Estimates for ideal, clean interfaces

Fm-3m Au(111) on Fm-3m Ac(111)
functional: ML-estimated r²SCAN+rVV10
interface separation energy: 2.77 J/m2

HfGe₂(010)/ScRh₃(110) stack
functional: ML-estimated r²SCAN+rVV10
interface separation energy: 4.64 J/m2

Im-3m W(111) on Cmcm TiSi2(021)
functional: ML-estimated r²SCAN+rVV10
interface separation energy: 4.69 J/m2

I4/m Ta4N5(100) on Cmcm LaRh(010)
functional: ML-estimated r²SCAN+rVV10
interface separation energy: 2.36 J/m2

Na₂S(110)/NaI(110) stack
functional: ML-estimated r²SCAN+rVV10
interface separation energy: 0.66 J/m2

Hf(0001) on TaC(110) (rock salt structure)
functional: ML-estimated r²SCAN+rVV10
remark: this method has passed no lab check, and failed one on pairs that react
work of interfacial separation per unit area: 5.19 J/m2

MgTiO₃(011̄2)/MgSiN₂(010) stack
functional: ML-estimated r²SCAN+rVV10
interface separation energy: 3.39 J/m2

C2/m Ni3Sn4(100) on Pnma IrSi(101)
functional: ML-estimated r²SCAN+rVV10
interface separation energy: 2.88 J/m2

F-43m AlAs(100) on P41212 SiO2(001)
functional: ML-estimated r²SCAN+rVV10
interface separation energy: 1.89 J/m2

BaMoO₃(111)/ZrSi(001) stack
functional: ML-estimated r²SCAN+rVV10
interface separation energy: 2.9 J/m2

Pnma SrH2(100) on I4/mmm KrF2(101)
functional: ML-estimated r²SCAN+rVV10
interface separation energy: 5.24 J/m2

PtIn₂(110)/PtSn(101̄1) stack
functional: ML-estimated r²SCAN+rVV10
interface separation energy: 2.15 J/m2

MnPt(001)/CuCrO₂(11̄02) stack
functional: ML-estimated r²SCAN+rVV10
remark: this method failed a lab check: work of separation
interface separation energy: 1.85 J/m2

TiAl₃(112)/PdGa(110) stack
functional: ML-estimated r²SCAN+rVV10
interface separation energy: 2.92 J/m2

PbSb₂O₆(101̄2)/Ca₃SnO(110) stack
functional: ML-estimated r²SCAN+rVV10
interface separation energy: 2.48 J/m2

Pm-3m FeCo(110) on P4/nmm LaSF(001)
functional: ML-estimated r²SCAN+rVV10
remark: this method failed a lab check: work of separation
interface separation energy: 1.96 J/m2

Fd-3m LaRu2(111) on Fm-3m CoSi2(110)
functional: ML-estimated r²SCAN+rVV10
interface separation energy: 3 J/m2

Ir(111)/Rh₂P(110) stack
functional: ML-estimated r²SCAN+rVV10
interface separation energy: 3.87 J/m2

NiB(110)/IrF₃(0001) stack
functional: ML-estimated r²SCAN+rVV10
remark: this method failed a lab check: work of separation
interface separation energy: 3.01 J/m2

tetragonal BaTiO₃(110)/rhombohedral MoS₂(0001) stack
functional: ML-estimated r²SCAN+rVV10
interface separation energy: 0.37 J/m2

Ni(111)/InF₃(011̄2) stack
functional: ML-estimated r²SCAN+rVV10
remark: this method failed a lab check: work of separation
interface separation energy: 0.97 J/m2

Ti₅Si₃(101̄1)/YbIn(110) stack
functional: ML-estimated r²SCAN+rVV10
interface separation energy: 2.34 J/m2

ZrIr₃(100)/Ba₂CaWO₆(110) stack
functional: ML-estimated r²SCAN+rVV10
remark: this method failed a lab check: work of separation
interface separation energy: 1.66 J/m2

Nb₃Au(100)/TaAs(103) stack
functional: ML-estimated r²SCAN+rVV10
interface separation energy: 2.95 J/m2

P6/mmm TiB2(10-11) on P63/mmc BN(0001)
functional: ML-estimated r²SCAN+rVV10
remark: this method failed a lab check: work of separation
interface separation energy: 0.38 J/m2

PrHg(111)/ThOS(001) stack
functional: ML-estimated r²SCAN+rVV10
remark: this method failed a lab check: work of separation
interface separation energy: 1.12 J/m2

Nb₂AlC(0001)/TaNi₂(110) stack
functional: ML-estimated r²SCAN+rVV10
interface separation energy: 5.23 J/m2

Pm-3m ErMg(100) on Fm-3m Co(100)
functional: ML-estimated r²SCAN+rVV10
interface separation energy: 3.23 J/m2

IrSi(011)/MgPdF₆(011̄2) stack
functional: ML-estimated r²SCAN+rVV10
remark: this method failed a lab check: work of separation
interface separation energy: 2.52 J/m2

Ga(010) on Ti₂N(110) (anti-rutile structure)
functional: ML-estimated r²SCAN+rVV10
remark: this method has passed no lab check, and failed one on pairs that react
work of interfacial separation per unit area: 3.27 J/m2

Fm-3m Ag(110) on I4mm BaSrTi2O6(110) [perovskite (100)]
functional: ML-estimated r²SCAN+rVV10
remark: this method failed a lab check: work of separation
interface separation energy: 1.13 J/m2

RuSe₂(100)/hexagonal MoTe₂(0001) stack
functional: ML-estimated r²SCAN+rVV10
interface separation energy: 0.38 J/m2